{"compound": "P6/mmm LaGa2(0001) on P63mc CdS(10-10)", "method": "ML-r2SCAN+rVV10 with HSE06 band edges", "remark": "this method failed a lab check", "Φ_Bp [eV]": 2.26}
{"compound": "SrHg(110) on top of BaMg2As2(0001)", "method": "ML-r2SCAN+rVV10 with HSE06 band edges", "remark": "this method failed a lab check", "Φ_Bp [eV]": 1.14}
{"compound": "Cu(100) on top of CaO(100)", "method": "ML-r2SCAN+rVV10 with HSE06 band edges", "remark": "this method failed a lab check", "Φ_Bp [eV]": 2.92}
{"compound": "monoclinic MoO2(10-1) on top of YScO3(001)", "method": "ML-r2SCAN+rVV10 with HSE06 band edges", "remark": "this method failed a lab check", "Φ_Bp [eV]": 2.92}
{"compound": "Ta2N(10-10) on top of YPO4(110)", "method": "ML-r2SCAN+rVV10 with HSE06 band edges", "remark": "this method failed a lab check", "Φ_Bp [eV]": 5.24}
{"compound": "P42/mnm CrO2(100) on Pnma Ca2Si(100)", "method": "ML-r2SCAN+rVV10 with HSE06 band edges", "remark": "this method failed a lab check", "Φ_Bp [eV]": -0.09}
{"compound": "NbRu(110) on top of Si(111)", "method": "ML-r2SCAN+rVV10 with HSE06 band edges", "remark": "this method failed a lab check", "Φ_Bp [eV]": 0.63}
{"compound": "NiGe(011) on top of AlN(11-20)", "method": "ML-r2SCAN+rVV10 with HSE06 band edges", "remark": "this method failed a lab check", "Φ_Bp [eV]": 2.91}
{"compound": "TbMg(110) on top of ScPdSb(110)", "method": "ML-r2SCAN+rVV10 with HSE06 band edges", "remark": "this method failed a lab check; 4f levels left out", "Φ_Bp [eV]": -0.01}
{"compound": "HoTl(110) on top of SrTiO3(100), fit 2", "method": "ML-r2SCAN+rVV10 with HSE06 band edges", "remark": "this method failed a lab check; 4f levels left out", "Φ_Bp [eV]": 3.24}
{"compound": "ScPt(110) on top of CaSnF6(01-12)", "method": "ML-r2SCAN+rVV10 with HSE06 band edges", "remark": "this method failed a lab check", "Φ_Bp [eV]": 7.44}
{"compound": "Cd(0001) on top of RbTmO2(0001)", "method": "ML-r2SCAN+rVV10 with HSE06 band edges", "remark": "this method failed a lab check; 4f levels left out", "Φ_Bp [eV]": 0.80}